# Learned estimates of DFT results for real and hypothetical materials (not simulated directly)

cubic MgRh2O4 (100)/tetragonal SnO2 (100) junction by ML-r²SCAN+rVV10 with HSE06 band edges => VBO (MgRh2O4 relative to SnO2) 1.7 eV
tetragonal AlInAs2 (100) [zincblende (110)]/orthorhombic Sn2S3 (101) junction by ML-r²SCAN+rVV10 with HSE06 band edges => VBO (AlInAs2 relative to Sn2S3) 0.1 eV